Rough figures, taken from calculations and perturbed at random.

For vacancy-mediated Sc diffusion on the Zn sublattice in ZnTe (singly negative), the approximate DFT-r2SCAN highest transition-state energy among solute hops is about 0.39 eV.
Applied to F migration by the vacancy mechanism in Si2N2O (Cmc21, orthorhombic, on N's site, paired with a vacancy of N, charge +3) (remark: r2SCAN's barrier changed by -0.31 eV from the smaller supercell to the larger, so it may not be converged in the cell's size; The guest and the vacancy have formal charges of one sign, so they may repel, and be kept together only by the definition; At the highest saddle the closed shell isn't the lowest electronic state), approximate DFT-r2SCAN gives the highest transition-state energy among solute hops as 3.38 eV.
The approximate DFT-r2SCAN prediction for the highest transition-state energy among solute hops of vacancy-mediated N diffusion on the O sublattice in hexagonal BeO (P6₃mc, wurtzite, singly positive) is 2.54 eV.
Approximate DFT-r2SCAN | vacancy-mediated O diffusion on the N sublattice in cubic BN (F4̄3m, zinc-blende, doubly positive) (remark: The guest and the vacancy have formal charges of one sign, so they may repel, and be kept together only by the definition) | highest transition-state energy among solute hops | 5.8 eV
In the case of Hf migration by the vacancy mechanism in InP (F-43m, zinc-blende, on In's site, paired with a vacancy of In, charge -2), the highest transition-state energy among solute hops from approximate DFT-HSE06 is about 0.70 eV.
The highest transition-state energy among solute hops that approximate DFT-r2SCAN assigns to vacancy-mediated Nb diffusion on the Rh sublattice in Rh is about 1.39 eV.
The approximate DFT-r2SCAN prediction for the highest transition-state energy among solute hops of vacancy-mediated Mn diffusion on the Au sublattice in Au is 1.03 eV.
The approximate DFT-r2SCAN result for the highest transition-state energy among solute hops of vanadium migration by the vacancy mechanism in Al (Fm-3m, fcc, on Al's site, paired with a vacancy of Al) is about 2.18 eV.
Property: highest transition-state energy among solute hops; system: vacancy-mediated S diffusion on the O sublattice in monoclinic Ga₂O₃ (C2/m, β-phase, doubly positive); approximate DFT-HSE06 value: about 1.3 eV.
Within approximate DFT-r2SCAN, the highest transition-state energy among solute hops for vacancy-mediated Hf diffusion on the Y sublattice in rhombohedral YOF (R3̄m, rhombohedral, doubly negative) comes to 3.03 eV.
Within the approximate DFT-HSE06 approximation, the highest transition-state energy among solute hops for F migration by the vacancy mechanism in Al2O3 (C2/m, θ-phase, on O's site, paired with a vacancy of O, charge +1) (remark: At the highest saddle the closed shell isn't the lowest electronic state) takes the value 4.3 eV.
Result for vacancy-mediated Na diffusion on the Zn sublattice in cubic ZnS (F4̄3m, zinc-blende, triply negative) (remark: The guest and the vacancy have formal charges of one sign, so they may repel, and be kept together only by the definition; In r2SCAN a form with the empty site further from the guest, or the host further rearranged, lies up to 0.3 eV below the lowest compact form; The r2SCAN search in 216 sites also met a path whose top is at only about 0.9 eV), approximate DFT-HSE06 level, highest transition-state energy among solute hops: about 0.00 eV.
Question: For vacancy-mediated N diffusion on the Si sublattice in Si (net charge 0, unpaired electrons: 1) (remark: The program warned of excitonic_instability at the lowest form or on the highest hop, so an electronic state may not be the lowest), what is the highest transition-state energy among solute hops in approximate DFT-r2SCAN? Answer: 2.83 eV.
At the approximate DFT-r2SCAN level, the highest transition-state energy among solute hops for vacancy-mediated Ni diffusion on the Ti sublattice in hexagonal Ti (P6₃/mmc, hcp) is about 1.34 eV.
